Surrogate-model predictions

When Cmcm BaPd(010) on Fm-3m CdF2(110) is calculated with ML-r2SCAN+rVV10 (remark: this method failed a lab check: work of separation), the work of separation (WoS) is 1.51 J/m^2.
When I4/mmm WSi2(001) on Pm-3m ZrRu(100) is calculated with ML-r2SCAN+rVV10, the work of separation (WoS) is 5.45 J/m^2.
We ran ML-r2SCAN+rVV10 on the hexagonal ScB2(11-20)/C15 YPt2(100) interface and found that its work of separation (WoS) is 3.61 J/m^2.
We ran ML-r2SCAN+rVV10 on P4/nmm Ta2Se(001) on C2/c CaAl4O7(11-1) (remark: this method failed a lab check: work of separation) and found that its work of separation (WoS) is 0.32 J/m^2.